Compound; Symmetry; Functional; Result
Cs2SrPtCl6; I4/mmm, No. 139; ML-r2SCAN + spin-orbit coupling; magnitude of the conduction-band spin splitting 0.0 meV
Mn2AlCd6P2; I-4, No. 82; ML-r2SCAN; formation energy E_f calculated with spin–orbit coupling (SOC) -0.11 eV atom⁻¹